monoclinic YGa₃P₂S₂ in #13 by ML-DFT (r2SCAN) → estimated bandgap 0.83 eV